{"formula": "Al4SnPd3Rh24", "sg": "P21/m", "xc": "ML-r2SCAN meta-GGA", "shear modulus [GPa]": 108}
{"formula": "Rh(111)/Ta2C(0001)", "xc": "ML-r²SCAN+rVV10", "remark": "this method failed a lab check", "work of separation (WoS) [J/m²]": 6.32}
{"formula": "Si2W", "sg": "#181", "case": "(11-21)-oriented surface", "xc": "ML-BEEF-vdW, on RPBE's structures", "energy of adsorption Ead of hydrogen at the BEEF-vdW level [eV]": -0.30}
{"formula": "Ca2GdO6Ru", "sg": "#7", "case": "Ca_Ru defect", "xc": "ML-HSE06 hybrid DFT", "remark": "further charges may be stable", "transition level ε(+/0) measured from the VBM [eV]": 0.63}